Tl$_{3}$AsSe$_{3}$ [P6$_{3}$/m, No. 176], (20$\bar{2}$1) surface by ML-r2SCAN -> surface formation energy 0.2 J/m2
In$_{2}$TiO$_{5}$ [Pnma, No. 62], $\mathrm{H_{i}}$ center, at the defect's most favorable μ limit by ML-r2SCAN with HSE06 band edges (remark: further charges may be stable) -> formation energy ΔE$_{f}$ with the Fermi level at the center of the bandgap -0.3 eV
junction between β-Al$_{1.5}$In$_{0.5}$O$_{3}$ and β-AlIn$_{0.5}$Ga$_{0.5}$O$_{3}$ on β-Al$_{1.5}$Ga$_{0.5}$O$_{3}$($\bar{2}$01) by an ML model of a dielectric-dependent hybrid with spin–orbit coupling (remark: this method failed a lab check) -> conduction band discontinuity ΔE$_{c}$ (positive if higher in β-AlIn$_{0.5}$Ga$_{0.5}$O$_{3}$) -0.7 eV
Cd2InTaO6 [P21/m] by ML-HSE06 -> estimated E$_{gap}$ 3.3 eV